Values estimated by a neural network for real and hypothetical materials.

Q: What does ML-hybrid DFT (HSE06) give for a S-for-F substitution ($\mathrm{S_{F}}$) in CaGeF$_{6}$ (Fm-3m) (remark: further charges may be stable)?
A: The acceptor level (0/−) above E$_{v}$ is 5.89 eV.

Task: estimate the ML-r2SCAN+rVV10 with HSE06 band edges result for a calcium-on-platinum antisite in CaPtH6 (P63mc) (remark: further charges may be stable).
Answer: acceptor level (0/−) above E$_{v}$ 2.94 eV

Task: estimate the ML-DD-RSH-CAM result for a Sc-on-Ba antisite defect ($\mathrm{Sc_{Ba}}$) in BaSc$_{2}$Se$_{4}$ (Fddd) (remark: further charges may be stable).
Answer: acceptor level (0/−) above E$_{v}$ 2.64 eV

Task: estimate the ML-r2SCAN+rVV10 with HSE06 band edges result for a Se-for-P substitution ($\mathrm{Se_{P}}$) in AgP$_{15}$ (P-1) (remark: further charges may be stable).
Answer: acceptor level (0/−) above E$_{v}$ 1.29 eV

Q: What does ML-r2SCAN+rVV10 with HSE06 band edges give for a Cd-on-In antisite defect ($\mathrm{Cd_{In}}$) in CdInPS (R3m) (remark: further charges may be stable)?
A: The acceptor level (0/−) above E$_{v}$ is 0.07 eV.

Q: What does ML-DD-RSH-CAM give for a F vacancy defect ($\mathrm{Vac_{F}}$) in NaBa$_{2}$LaF$_{8}$ (I-4m2) (remark: further charges may be stable)?
A: The acceptor level (0/−) above E$_{v}$ is 9.34 eV.

Task: estimate the ML-DD-RSH-CAM result for a Mg-for-Lu substitution ($\mathrm{Mg_{Lu}}$) in Lu$_{2}$Ti$_{4}$O$_{11}$ (C2/c) (remark: further charges may be stable).
Answer: acceptor level (0/−) above E$_{v}$ 1.84 eV

Q: What does ML-r2SCAN+rVV10 with HSE06 band edges give for a N-for-S substitution ($\mathrm{N_{S}}$) in WS$_{2}$ (R3m) (remark: further charges may be stable)?
A: The acceptor level (0/−) above E$_{v}$ is 0.09 eV.

Task: estimate the ML-hybrid DFT (HSE06) result for Te on P's site in CaIn2P2 (P63/mmc) (remark: further charges may be stable).
Answer: acceptor level (0/−) above E$_{v}$ 1.02 eV

Q: What does ML-DD-RSH-CAM give for a Ta vacancy defect ($\mathrm{Vac_{Ta}}$) in YTaPd$_{2}$Sn$_{2}$ (Pmn2$_{1}$) (remark: further charges may be stable)?
A: The acceptor level (0/−) above E$_{v}$ is 0.29 eV.

Q: What does ML-r2SCAN with HSE06 band edges give for an Al-for-Si substitution ($\mathrm{Al_{Si}}$) in Sr$_{3}$Ga$_{3}$SbSi$_{2}$O$_{14}$ (P321) (remark: further charges may be stable)?
A: The acceptor level (0/−) above E$_{v}$ is 1.48 eV.

Task: estimate the ML-hybrid DFT (HSE06) result for a Tm-for-W substitution ($\mathrm{Tm_{W}}$) in WTe$_{2}$ (P6$_{3}$/mmc) (remark: further charges may be stable; 4f levels left out).
Answer: acceptor level (0/−) above E$_{v}$ 0.40 eV